# A fitted model's guesses for materials that may not exist (not calculations)

- ErH2/ZnTe(001): ML-r2SCAN with HSE06 band edges (remark: this method failed a lab check; 4f levels left out) n-type SBH 0.62 eV
- ZrGa<sub>2</sub>/InGaAs<sub>2</sub>(001) interface: ML-r2SCAN with HSE06 band edges (remark: this method failed a lab check) n-type SBH -0.16 eV
- PdGe on CdSe(000-1): ML-r2SCAN with HSE06 band edges (remark: this method failed a lab check) n-type SBH 0.12 eV
- ZrNi3 on β-Ga2O3(001): ML-r2SCAN with HSE06 band edges (remark: this method failed a lab check) n-type SBH 0.13 eV